Approximate values from a learned model for possibly hypothetical materials.

Q: What does ML-r2SCAN+rVV10 with HSE06 band edges give for KNdS2(10-14) covered by YSb(100) (remark: this method failed a lab check; 4f levels left out)?
A: The electron barrier height is 0.82 eV.

Task: estimate the ML-r²SCAN result for tetragonal Ga9IrPd2S8 (space group I4/mmm).
Answer: estimated E_gap 0.05 eV